We used a machine-learned model to estimate what the named method would give for every value below; these are not calculations or measurements. Some random noise has been added.

Surrogate r2SCAN puts the segregation energy (minimum dopant energy over interface sites minus its energy within the semiconductor) for a single Zn interstitial sitting between the Gd₃Si₅ film and the SiGe(110) surface (remark: an idealized interface) at -2.7 eV.
The value we adopt for the surrogate r2SCAN dopant segregation energy (positive if the dopant prefers the semiconductor interior to every interface site) of the Co interstitial at the boundary between SiGe(100) and a film of Ir₂Si (remark: an idealized interface) is -2.0 eV.
We consider Sn substituting for Si at the Si(111) face beneath a layer of WNi₄ (remark: an idealized interface), for which the surrogate r2SCAN solute segregation energy (energy with the dopant at its preferred interface site less that with it in the semiconductor) is -0.3 eV.
Within the surrogate r2SCAN approximation, the best-site segregation energy (interface minus semiconductor interior) for a single Ru interstitial at the interface that Ge(110) forms with TaC (remark: an idealized interface) takes the value -2.64 eV.
Turning to Bi substituting for Ge at the interface between Hf₅Si₃ and Ge(111) (remark: an idealized interface), the surrogate r2SCAN interface segregation energy (lowest-energy interface site minus semiconductor bulk site) amounts to -1.16 eV.
The surrogate r2SCAN interfacial segregation energy (energy at the preferred interface site, taking the semiconductor interior as zero) for a single Hf interstitial at the MoNi₃ (relaxed from COD 1522820)/Si(110) interface (remark: an idealized interface) is -3.0 eV.
Surrogate r2SCAN puts the dopant segregation energy (best interface site relative to the semiconductor interior, negative if the interface is preferred) for Mg at a site normally held by Ge at the interface between a-AlLaO₃ and Ge(100) (remark: an idealized interface; a learned potential made the glass) at about -2.18 eV.
